Surrogate-model predictions

ML-estimated DFT-HSE06 run on Sc2O3 (Ia-3), Sn migration by the interstitial mechanism, bixbyite, charge 0 finished: migration barrier = 1.28 eV
ML-DFT-HSE06 run on 3C-gallium monophosphide, Nb_{Ga}-O_{P} (remark: shallow levels aren't counted) finished: transition level ε(+1/0) measured from the VBM = 1.34 eV
surrogate DFT-HSE06 run on bixbyite yttrium sesquioxide, Mg_{Y}-N_{i} finished: binding energy of the complex (energy cost of separating the pair) for Mg_{Y}′ + N_{i}′′′ → (Mg_{Y}–N_{i})′′′′ = -0.66 eV
ML-predicted DFT-HSE06 run on α-quartz silicon(IV) oxide, Ag_{Si}-C_{Si} (remark: shallow levels aren't counted) finished: transition level ε(-2/-3) measured from the VBM = 4.47 eV
ML-predicted DFT-HSE06 run on hexagonal lanthanum sesquioxide (P-3m1, No. 164), C_{O}-Sr_{La} finished: binding energy of the complex (energy cost of separating the pair) for C_{O}•••••• + Sr_{La}′ → (C_{O}–Sr_{La})••••• = 1.2 eV
surrogate DFT-r2SCAN run on 3C-carborundum, S–vacancy pair moving on the Si sublattice, q=-1 finished: migration barrier = 4.17 eV
surrogate DFT-HSE06 run on HfO2 (Pca21), Ca on Hf's site next to interstitial H finished: binding energy of the complex (energy cost of separating the pair) for Fermi level in the middle of the gap = 0.65 eV
surrogate DFT-HSE06 run on zinc-blende aluminium arsenide (F-43m, No. 216), Te_{As}-Cl_{i} finished: binding energy of the complex (energy cost of separating the pair) for Te_{As}• + Cl_{i}• → (Te_{As}–Cl_{i})•• = -0.33 eV
surrogate DFT-HSE06 run on diamond cubic Si (Fd-3m), Au on Si's site next to interstitial Cu (remark: shallow levels aren't counted) finished: transition level ε(+1/0) measured from the VBM = 0.31 eV
estimated DFT-HSE06 run on m-zirconium(IV) oxide, Sc_{Zr}-N_{i} (remark: shallow levels aren't counted) finished: transition level ε(-2/-3) measured from the VBM = 3.8 eV
ML-estimated DFT-r2SCAN run on TiN (Fm-3m), Cl migration by the vacancy mechanism, rock-salt, on N's site, paired with a vacancy of N finished: migration barrier = 3.54 eV
ML-estimated DFT-HSE06 run on wurtzite aluminium nitride, Ag_{Al}-Se_{N} finished: binding energy of the complex (energy cost of separating the pair) for Fermi level at the conduction band minimum = 1.43 eV